Estimates, from a fitted model

For each compound: ML-estimated elastic constant C44 [GPa]; ML-estimated formation energy [eV per atom]
KCu₁₃ 51 0.03
MoAl2 93 -0.29
La0.7Ce0.3N0.94 58 -1.6